Estimated by a model fitted to DFT

Within ML-predicted HSE06, zinc on the aluminum site beside a molybdenum atom occupying an aluminum site in θ-Al2O3 is found to have a pair binding energy for a Fermi level at mid-gap of 0.62 eV.
Within estimated HSE06, Ge on C's site next to Ge on C's site in 4H-SiC is found to have a binding energy of the pair in charge state +2 of 0.27 eV.
Within ML-estimated HSE06, Au atom at an interstitial site carrying total charge 0 in hafnon, HfSiO4 is found to have a migration barrier of 0.33 eV.
Interstitial Sb in charge state +3 in rutile GeO2 was studied in estimated r2SCAN, where its migration barrier equals 1.67 eV.
Within ML-HSE06, a single Mo atom replacing Ga and the Sn_Ga substitutional defect on neighbouring sites in β-Ga2O3 is found to have a binding energy with pair and constituents neutral of -0.03 eV.
Sr substituting for Sn as a nearest neighbour of W substituting for Sn in α-SnO [P4/nmm] was studied in ML-HSE06, where its binding energy in the neutral charge state equals 0.12 eV.
A vacant Ga site beside C substituting for P in zinc-blende GaP was studied in ML-estimated HSE06, where its binding energy of the pair in charge state -3 equals -0.58 eV.
O migration by the interstitial mechanism in C [Fd-3m] (diamond-cubic, charge 0) was studied in ML-r2SCAN, where its kinetic barrier to long-range diffusion equals 3.35 eV.
Hf on In's site next to interstitial N in bixbyite In2O3 was studied in surrogate HSE06, where its charge-neutral pair binding energy equals 1.33 eV.
Within estimated HSE06, a complex of the Al-on-Hf substitution and substitutional Lu on the Hf site at nearest-neighbour separation in monoclinic HfO2 is found to have a binding energy (positive if they attract) (Al_Hf(-1) + Lu_Hf(-1) → Al_Hf–Lu_Hf(-2)) of -0.01 eV.
A complex of substitutional arsenic on the zirconium sublattice and rhenium replacing a zirconium atom in HfZrO4 [Pc] (an ordered alloy) was studied in ML-predicted HSE06, where its neutral binding energy equals 0.87 eV.
Within ML-predicted HSE06, Cu on Si's site next to interstitial C in α-quartz SiO2 (remark: shallow levels aren't counted) is found to have a transition level above valence band (-2/-3) of 6.7 eV.